ML-r2SCAN with HSE06 band edges predicts that O on P's site in Fe15RuP64 [C2] (in the growth that favours it most) (remark: further charges may be stable) has a defect formation energy at the valence band maximum (q = 0) of 2.64 eV. ML-r2SCAN with HSE06 band edges gives Si on the As site in Fe3BeSiAs14 [I-42d] (in the growth that favours it most) (remark: further charges may be stable) a defect formation energy at the valence band maximum (q = 0) of 0.78 eV. ML-r2SCAN with HSE06 band edges gives Y on Sr's site in SrBi2Ga2O7 [I4/mmm] (in the growth that favours it most) (remark: further charges may be stable) a defect formation energy at the valence band maximum (q = 0) of 1.90 eV. ML-r2SCAN+rVV10 with HSE06 band edges gives O on Cl's site in SmOCl [P4/nmm] (in the growth that favours it most) (remark: further charges may be stable) a defect formation energy at the valence band maximum (q = 0) of 1.94 eV.